Estimates, from a fitted model

For each compound: ML-estimated shear modulus G [GPa]; ML-estimated average atomic volume [Å³]; ML-estimated heat of formation [eV/atom]; ML-estimated Debye temperature [K]; ML-estimated polycrystalline Young's modulus [GPa]
Y2Se3 is 26, 27.8, -2.1, 246, 66
S2Sb3 is 19, 26.0, -0.21, 206, 46.6
CaF3K is 28, 16.75, -3.7, 419, 70
Mg3Sb1.95Te0.05 is 15, 26.3, -0.50, 226, 40.0
Er0.96Dy0.04 is 28, 30.6, -0.09, 189, 69
Br3Tl is 5.7, 33.8, -0.58, 104, 14.8
TaVMo is 68, 15.86, -0.11, 326, 185
Lu9CrO12(FeO3)2 is 72, 12.68, -3.4, 405, 188
Rb3NdV2O8 is 23, 17.87, -2.7, 289, 58
SiPt3 is 67, 14.41, -0.59, 253, 183
BaNaH3 is 22, 16.19, -0.51, 328, 51
TeS is 12, 27.7, 0.00, 166, 32.5
TaP4 is 76, 16.57, -0.47, 426, 188
SiC1.017B0.0075Au0.0075 is 180, 10.39, -0.32, 1050, 416
triclinic ZrFeF6 (P-1) is 17, 15.44, -3.4, 275, 33.2
TiSe0.392S0.588 is 74, 15.99, -1.4, 455, 183
GeC1.017B0.0045Ga0.0105 is 150, 12.09, 0.17, 717, 343
TaPd0.5784N0.3856 is 100, 13.98, -0.69, 303, 273
LiGd(SO4)2 is 32, 12.03, -2.3, 413, 80
indium trichloride (InCl3) is 7.8, 26.5, -1.4, 166, 20.0
NaEuSeO is 25, 20.1, -2.3, 248, 65
SrTi0.3Mn0.7O3 is 90, 11.59, -2.8, 514, 221
CsTi2O is 26, 22.5, -1.3, 247, 66
B5FeW3 is 200, 9.41, -0.40, 574, 477
orthorhombic Ag2C2O5 (Ccc2) is 12, 12.24, -1.0, 228, 31.3
LiMg2TiN3 is 90, 10.84, -1.2, 680, 218
VFe2Pt11 is 90, 14.55, -0.21, 271, 246
Y7NbS13 is 38, 21.4, -2.1, 341, 96
MnNiPt is 80, 13.46, -0.33, 327, 215
CuAgIr is 62, 14.34, 0.15, 284, 172
HfBr2.72In0.15 is 11, 29.3, -1.5, 144, 28.3
BaLa2Fe2O7 is 66, 13.59, -2.9, 418, 170